# Machine-learning estimates for known or invented materials (not calculations)

| Crystal | Space group | Theory | Bulk modulus B<sub>0</sub> [GPa] |
|---|---|---|---|
| Zn<sub>4</sub>Ga<sub>4</sub>Bi<sub>4</sub>Te<sub>3</sub>Se | R3m, no. 160 | ML-r2SCAN+rVV10 | 49 |